Q: What does ML-r²SCAN + spin-orbit coupling give for calcium titanium oxide (CaTiO3) in Imma?
A: The spin splitting ΔE_VB is 0.00 meV.